ML estimates for possibly hypothetical materials (not calculations):

crystal  symmetry  functional  average electron effective mass [mₑ]
Y2Mn2V2Cr2O15  C2/m  ML-r2SCAN+U  5.6
HfNAt  P4/nmm  ML-r2SCAN+rVV10  0.73
LiInI2  P3m1  ML-r2SCAN+rVV10  0.55
FrMgH3  Pm-3m  ML-DFT (r2SCAN)  0.31
strontium bismuth titanate  I4/mmm  ML-DFT (r2SCAN)  0.72
Ca2RhH5  I4mm  ML-DFT (r2SCAN)  0.67
KMn3Tl2Cl9  Pm-3m  ML-r2SCAN+U+rVV10  0.92
Ag2GaYSe4  I-4  ML-r2SCAN+rVV10  0.212
sodium orthotellurate  R-3  ML-DFT (r2SCAN)  0.45
Ba4Sr2Ac2Co4O15  Cc  ML-r2SCAN+U  30
Li2Mo2Se3  P-1  ML-DFT (r2SCAN)  1.33
KThTl4B2F15  C2/c  ML-DFT (r2SCAN)  1.24
ordered Ag2Se0.5S0.5  P4mm  ML-DFT (r2SCAN)  0.266
Zr4Mn4O11  P2_1  ML-r2SCAN+U  5.0
ZnTiSi2O7  C2  ML-DFT (r2SCAN)  12.8
MgPdSeO6  P312  ML-DFT (r2SCAN)  1.86
Na4NiSeO6  C2  ML-r2SCAN+U  0.51
Tl3Ba2US6  C2/m  ML-r2SCAN+rVV10  7.4
K4NpO5  P4_2mc  ML-DFT (r2SCAN)  13.5
ordered GeSe0.8S0.2  Cmc2_1  ML-r2SCAN+rVV10  0.40
Li2MnS3  Pban  ML-r2SCAN+rVV10  1.16
C28H16N4O2S2  P-1  ML-r2SCAN+rVV10  5.2
Sr2YLuTe3O12  P-6  ML-DFT (r2SCAN)  1.19
K2BeZnAs2  Ibam  ML-r2SCAN+rVV10  0.44
C4H4N4Cl2  P21/c  ML-r2SCAN+rVV10  4.1
NaTlGeF6  P312  ML-DFT (r2SCAN)  0.85
C14H12ClNO3S  P-1  ML-r2SCAN+rVV10  8.1
RbMg2Zn2P3  Pmmm  ML-DFT (r2SCAN)  0.33
C2H12Cl4HgN6  C2/c  ML-r2SCAN+rVV10  0.98
CsRbAgBi  P2_1/m  ML-r2SCAN+rVV10  0.273
C5H6N4O3  P21/c  ML-r2SCAN+rVV10  5.4
C15H11BrO2N  P-1  ML-r2SCAN+rVV10  6.1